Properties predicted by machine learning for known or invented materials (not calculations)

Calculations on amorphous Hf43Ti35Zn14La8 oxide with ML-r2SCAN with HSE06's shift (remark: a learned potential made the glass; this method failed a lab check) yield an estimated Eg (Tauc) of 4.33 eV.

With ML-r²SCAN, we obtain for the (221) surface of O2VNi (Cmcm) a work function of 3.58 eV.

Calculations on C4H12N2O13Si6 (#15) with ML-r2SCAN+rVV10 yield an effective mass (holes) of 17.2 mₑ.

With ML-r²SCAN, we obtain for Ni-Ti-B glass (33 at.% Ti and 18 at.% B, balance Ni) (remark: a learned potential made the glass) a per-atom formation energy of -0.36 eV per atom.

Calculations on Sr3Ti2VO9(131) surface (#12) (from the bulk band edges) with ML-r²SCAN yield a valence band maximum below the vacuum level of 5.23 eV.

With ML-r2SCAN with HSE06 band edges, we obtain for arsenic substituting for selenium in ordered Bi2Te0.5SeS1.5 (#166) (remark: further charges may be stable) a (0/-) defect level above the top of the valence band of 0.07 eV.

Calculations on SiGe2Se4(10-17) surface (#166) with ML-r2SCAN+D4 yield a work function of 4.93 eV.

With ML-r2SCAN+rVV10, we obtain for NaHfBr4 (C2/m) a ΔEf of -1.57 eV per atom.

With ML-r²SCAN, we obtain for SrLu3NbInCON(010) surface (#63) a work function of 1.95 eV.

Calculations on CsRbLi3FeO4 (#57) with ML-r2SCAN+U yield an effective mass (holes) of 13.5 mₑ.

With ML-r2SCAN and HSE06, we obtain for RbGdMgWO6 (#4) a static dielectric constant ε0 of 15.1.

With ML-r²SCAN, we obtain for Ag2AuZn (#119) a ΔEf of -0.09 eV per atom.

With ML-r2SCAN with HSE06 band edges, we obtain for GaN (0001) with a Mg3La overlayer (remark: this method failed a lab check) an Ec − EF at the interface of 0.52 eV.

Calculations on a neutral vacancy on the cobalt sublattice in CoSiSb2IrRh (#129) (under cobalt-rich conditions) with ML-r²SCAN yield a defect formation energy of 0.51 eV.

Calculations on Fr4(H6TeO6)(P4O12)·2H2O (#15) with ML-r²SCAN yield a ΔEf of -1.78 eV per atom.

Calculations on Sc2CoIr2Zn10 (#10) with ML-GGA-PBEsol yield an estimated E_gap of 0.00 eV.